| crystal | theory | remark | energy of formation ΔEf [eV atom⁻¹] |
|---|---|---|---|
| a-B24.6Si17.8O27.6N29.9 | ML-r2SCAN+rVV10 | a learned potential made the glass | -1.73 |
| a-Si26.8K7.9B3O62.2 | ML-r2SCAN+rVV10 | a learned potential made the glass | -2.85 |
| a-Si24Te6.3Ti3O66.7 | ML-r2SCAN+rVV10 | a learned potential made the glass | -2.64 |
| a-Ta26.7Al2.6O70.7 | ML-r2SCAN+rVV10 | a learned potential made the glass | -3.04 |